Task: estimate the ML-r2SCAN shifted to the HSE06 gap result for Cs2KPdF6 in I4/mmm.
Answer: α at 589 nm (direct transitions only) 0 per μm

Task: estimate the ML-r²SCAN result for Zr6Ta6N5 in Pnnm.
Answer: longitudinal wave speed cL 5.8 km s⁻¹